Estimated by a model fitted to DFT

With surrogate HSE06 hybrid DFT, we obtain for the C_O–Se_O center in alpha-quartz SiO2 (remark: shallow levels aren't counted) a transition level above valence band (-1/-2) of 5.41 eV.
With ML-predicted HSE06 hybrid DFT, we obtain for substitutional In neighboring the vanadium interstitial in cubic diamond (C) (remark: shallow levels aren't counted) a transition level above valence band (+1/0) of 2.91 eV.
With ML-predicted HSE06 hybrid DFT, we obtain for the B_Hf–Zr_Hf center in ferroelectric orthorhombic HfO2 (remark: shallow levels aren't counted) a transition level above valence band (+2/+1) of 0.54 eV.
With ML-estimated HSE06 hybrid DFT, we obtain for the Zn_Si–Fe_i center in Si-I (remark: shallow levels aren't counted) a transition level above valence band (0/-1) of 0.63 eV.
With ML-HSE06 hybrid DFT, we obtain for the P_O–Ti_In center in bixbyite In2O3 (space group Ia-3, No. 206) (remark: shallow levels aren't counted) a transition level above valence band (+2/0) of 1.88 eV.
With ML-predicted HSE06 hybrid DFT, we obtain for the In_Ga–V_N center in wurtzite GaN (space group P63mc, No. 186) (remark: shallow levels aren't counted) a transition level above valence band (+1/0) of 2.9 eV.
With estimated HSE06 hybrid DFT, we obtain for the In_Zr–N_O center in HfZrO4 (space group Pc, No. 7) (atomically ordered alloy) (remark: shallow levels aren't counted) a transition level above valence band (+3/+2) of 1.48 eV.
Calculations on the Mg_Zr–Nb_Zr center in m-ZrO2 with ML-estimated HSE06 hybrid DFT (remark: shallow levels aren't counted) yield a transition level above valence band (+2/+1) of 0.51 eV.